Neural-network predictions (not calculations):

ML-r2SCAN run on Li3GaGeO5 (Cm) finished: max. longitudinal piezo coefficient d = 8.6 pC/N
ML-r2SCAN run on VPd15Sb4 (P4/mmm) finished: E_coh (SOC) = 4.18 eV atom⁻¹
ML-r2SCAN run on HfPdCu4 (F-43m) finished: solar-weighted absorptance of an optically thick sample = 39.7 %
ML-r2SCAN run on PtCoNiRu (Pmmm) finished: ε2^inter(3 eV) = 17.0
ML-r2SCAN run on Ti2RhIn (P4/mmm) finished: bulk modulus = 135 GPa
ML-r2SCAN run on La2PrTaAs4 (P2/m) finished: solar-weighted absorptance of an optically thick sample = 59.3 %
ML-r2SCAN run on Mg2Ti4Co6CuAu2 (F-43m) finished: cohesive energy = 4.31 eV atom⁻¹
ML-r2SCAN run on TbMg8AlAg2Sn3Pt (Pmm2) finished: reflectance at the dip minimum = 58.5 %
ML-r²SCAN with HSE06 band edges run on Na2S (Fm-3m), N substituting for S (remark: further charges may be stable) finished: (0/−1) level's depth below the conduction band minimum = 0.76 eV
ML-r²SCAN+rVV10 run on Ca4P2Te (Fd-3m), temperature: 300 K finished: phonon thermal diffusivity Dph = 2.87 mm²/s
ML-r²SCAN+rVV10 shifted to the HSE06 gap run on SrMg2H6 (P4/mmm) finished: RI (long-wavelength limit) = 1.87
ML-r²SCAN + SOC run on Ac3O4Br (P4/mmm) finished: band gap Eg including spin-orbit coupling (r2SCAN) = 3.25 eV
ML-r2SCAN run on YCo2Ga9 (I41/amd) finished: DOS at EF = 0.363 per eV per atom
ML-r2SCAN run on CrInGe2Ir4Ru (R-3) finished: VLT (10 nm film) = 18.1 %
ML-r2SCAN run on Ru2ZrGe (P4/mmm) finished: elastic constant C11 = 355 GPa
ML-HSE06 run on Ba2CZr6O16 (R-3) finished: estimated Eg^dir = 5.28 eV